MgGeF$_{6}$·6H$_{2}$O (#14) / ML-r2SCAN+rVV10 / E$_{form}$ -1.73 eV per atom
Ge$_{3}$Se$_{5}$F$_{2}$ (#2) / ML-HSE06 / predicted band gap 2.32 eV